These calculated values have been blurred a little, so none is exact.

When P-4m2 InGaAs2(100) [zincblende (110)] with a P4_2/mnm GeO2(110) overlayer is treated with approximate r2SCAN+rVV10 with HSE06 band edges, the conduction band offset ΔEc (positive if lower in InGaAs2) is 0.01 eV.
We report the approximate r2SCAN+rVV10 with HSE06 band edges conduction band offset ΔEc (positive if lower in BaHCl) for P4/nmm BaHCl(101) with a P4/nmm LaCuOSe(100) overlayer as 0.16 eV.
System: 6H SiC(0001)B with a Pnma LaYO3(110) overlayer; functional: approximate r2SCAN+rVV10 with HSE06 band edges; conduction band offset ΔEc (positive if lower in SiC): 0.69 eV.
In approximate r2SCAN+rVV10 with HSE06 band edges, the conduction band offset ΔEc (positive if lower in Ba2ZnAs2) associated with Fd-3m Si(111) on Ibam Ba2ZnAs2(110) is -0.05 eV.
Modelling P4mm BaTiO3(110) with an I4/mmm Dy2O2Te(103) overlayer (remark: 4f levels left out) with approximate r2SCAN+rVV10 with HSE06 band edges, one finds that the conduction band offset ΔEc (positive if lower in BaTiO3) is 1.13 eV.
Using approximate r2SCAN+rVV10 with HSE06 band edges, we find that the conduction band offset ΔEc (positive if lower in YN) for Fm-3m YN(100) with an I-4 ZnGa2Se4(001) overlayer is 0.9 eV.
Estimated conduction band offset ΔEc (positive if lower in Si3Ge) for Ia-3 Mg3P2(100) on P-4m2 Si3Ge(110) [diamond structure (100)] (approximate r2SCAN+rVV10 with HSE06 band edges): about -0.46 eV.
